A fitted model's guesses (not first-principles results):

| Compound | Space group | Theory | Result |
|---|---|---|---|
| Cd2SiGeP4 | I-4 | ML-HSE06 | electronic permittivity 9.5 |
| triclinic AgCuNiF$_{6}$ | P-1 | ML-HSE06 | electronic permittivity 3.55 |
| K2Ca3V2CuP2O15 | C2/m | ML-HSE06 | electronic permittivity 3.03 |
| monoclinic Pu$_{2}$Si$_{2}$O$_{7}$ | C2/m | ML-r2SCAN | electronic permittivity by r2SCAN 3.73 |